Surrogate-model predictions

HfB₁₂(100)/FePt(001) stack by ML-predicted r²SCAN+rVV10 => work of interfacial separation 5.48 J m⁻²